About these data: all values are estimated by a machine-learned model of the named method and are neither calculated nor measured. Some random noise has been added.

In the case of the nearest-neighbour configuration of a vacancy left by a missing O atom and Cl substituting for O in ZrSiO4, the pair stabilization energy (energy saved by combining two neutral defects into a neutral complex) from ML-HSE06 is 1.20 eV.
The pairwise binding energy for the 1NN complex of the C-on-As substitution with substitutional Au on the Ga site in InGaAs2 (remark: all defects neutral), according to ML-HSE06, is 0.00 eV.
The ML-HSE06 binding energy (separated minus paired, all defects neutral) for the Ni interstitial in the first coordination shell of Ca at a site normally held by Ce in fluorite CeO2 is 3.60 eV.
Based on ML-HSE06, the binding energy for the Sc_W substitutional defect with the N interstitial as its nearest neighbour in bulk 2H-WS2 (remark: all defects neutral) is estimated at 1.3 eV.
At the ML-HSE06 level, the binding energy (drop in energy from two distant neutral defects to one neutral pair) for zinc-blende ZnTe with the V_Te defect sitting right next to Sr occupying one Zn site is 0.8 eV.
In this work, the pair binding energy (energy of the isolated neutral defects minus that of the neutral pair) for a defect pair in GaAs with interstitial Cl next to interstitial N at the ML-HSE06 level is about 1.4 eV.
According to ML-HSE06, the binding energy (drop in energy from two distant neutral defects to one neutral pair) for the nearest-neighbour pair of the Br-on-O substitution and Cr substituting for La in La2O3 equals 0.79 eV.
Turning to the nearest-neighbour pair of a vacancy left by a missing W atom and the Cr-on-W substitution in monolayer WSe2, the ML-HSE06 pair dissociation energy (energy needed to split the neutral pair into isolated neutral defects) amounts to 0.1 eV.
Within the ML-HSE06 approximation, the complex binding energy (sum of the two neutral formation energies minus that of the neutral pair) for the 1NN complex of Pd occupying one Cu site with the Si-on-Cu substitution in cuprite Cu2O takes the value 2.4 eV.
ML-HSE06 predicts the binding energy (separated minus paired, all defects neutral) for a pair of adjacent defects in monoclinic ZrO2 comprising a vacancy on the Zr sublattice and a single Pt interstitial to be 8.61 eV.
In ML-HSE06, the pairwise binding energy associated with one Ru atom in an interstitial position immediately neighbouring an extra Co atom between lattice sites in 4H-SiC (remark: all defects neutral) is 1.6 eV.
Turning to the F-on-Mo substitution with one C atom adsorbed on the sheet as its nearest neighbour in monolayer MoTe2, the ML-HSE06 neutral-pair binding energy (positive when the pair is more stable than its separate neutral parts) amounts to 1.5 eV.
Q: What is the ML-HSE06 binding energy (drop in energy from two distant neutral defects to one neutral pair) for Cr occupying one Si site in the first coordination shell of In at a site normally held by N in Si2N2O? A: 0.90 eV.
Using ML-HSE06, we find that the pair binding energy (neutral charge states, negative if unbound) for the first-neighbour pair formed by the W adatom and one F atom adsorbed on the sheet in monolayer WSe2 is about 2.76 eV.
Note that the ML-HSE06 pair binding strength (energy by which the neutral pair lies below its separate neutral constituents) for interstitial O immediately neighbouring an interstitial F atom in ZnS is 1.7 eV.
ML-HSE06 | the Ti-on-La substitution and Bi at a site normally held by La in adjacent positions in the La2O3 lattice | defect-pair binding energy (all species neutral, positive for attraction) | 0.8 eV
For the nearest-neighbour configuration of an interstitial Nb atom and Ge at a site normally held by Ca in CaF2 (Fm-3m), the pair dissociation energy (energy needed to split the neutral pair into isolated neutral defects) expected from ML-HSE06 is about 1.97 eV.
